Estimated by a model fitted to DFT

Q: What does ML-estimated HSE06 give for the Nb_Sr–H_i complex in antiferrodistortive TiSrO3 (remark: shallow levels aren't counted)?
A: The (2+/3+) level's depth below the conduction band minimum is 0.76 eV.

Q: What does estimated HSE06 give for the S_Ge–Na_i complex in Ge (remark: shallow levels aren't counted)?
A: The (-/+) level's depth below the conduction band minimum is 0.03 eV.

Task: estimate the ML-HSE06 result for Cd on In's site next to Ga on P's site in zinc-blende InP [F-43m] (remark: shallow levels aren't counted).
Answer: (-/0) level's depth below the conduction band minimum 0.35 eV

Task: estimate the estimated HSE06 result for the Cl_O–Cu_i complex in tetragonal HfSiO4 [I4_1/amd] (remark: shallow levels aren't counted).
Answer: (2+/3+) level's depth below the conduction band minimum 5.49 eV

Task: estimate the ML-predicted HSE06 result for the Zn_Zr–O_i complex in monoclinic ZrHfO4 [Pc] (ordered alloy) (remark: shallow levels aren't counted).
Answer: (0/2+) level's depth below the conduction band minimum 4.65 eV

Q: What does ML-predicted HSE06 give for Zn on Zr's site next to interstitial K in ZrSiO4 [I41/amd] (remark: shallow levels aren't counted)?
A: The (-/0) level's depth below the conduction band minimum is 5.58 eV.

Task: estimate the ML-estimated HSE06 result for Al on Si's site next to Au on Si's site in diamond cubic Si [Fd-3m] (remark: shallow levels aren't counted).
Answer: (2-/-) level's depth below the conduction band minimum 0.05 eV

Q: What does ML-HSE06 give for the Li_In–K_i complex in c-In2O3 (remark: shallow levels aren't counted)?
A: The (0/+) level's depth below the conduction band minimum is 1.88 eV.

Task: estimate the ML-estimated HSE06 result for a vacancy of B next to interstitial vanadium (V, which isn't a vacancy) in BN [F-43m] (remark: shallow levels aren't counted).
Answer: (2-/-) level's depth below the conduction band minimum 1.78 eV

Q: What does ML-estimated HSE06 give for the La_Al–Na_Al complex in alpha-Al2O3 (remark: shallow levels aren't counted)?
A: The (+/2+) level's depth below the conduction band minimum is 7.84 eV.

Q: What does ML-HSE06 give for the Hf_Y–C_i complex in bixbyite Y2O3 (remark: shallow levels aren't counted)?
A: The (2+/3+) level's depth below the conduction band minimum is 3.24 eV.

Task: estimate the estimated HSE06 result for the C_Hf–Mn_i complex in orthorhombic HfO2 [Pca2_1] (remark: shallow levels aren't counted).
Answer: (0/+) level's depth below the conduction band minimum 2.35 eV

Task: estimate the ML-predicted HSE06 result for the Mg_Ga–Ni_i complex in GaN (remark: shallow levels aren't counted).
Answer: (0/+) level's depth below the conduction band minimum 1.76 eV

Q: What does estimated HSE06 give for F on C's site next to Ta on Si's site in 4H-SiC [P63mc] (remark: shallow levels aren't counted)?
A: The (2+/4+) level's depth below the conduction band minimum is 2.77 eV.

Q: What does surrogate HSE06 give for the P_Si–C_i complex in alpha-quartz SiO2 (remark: shallow levels aren't counted)?
A: The (-/0) level's depth below the conduction band minimum is 3.21 eV.

Task: estimate the ML-predicted HSE06 result for the Cl_N–Li_i complex in AlN (remark: shallow levels aren't counted).
Answer: (-/0) level's depth below the conduction band minimum 0.05 eV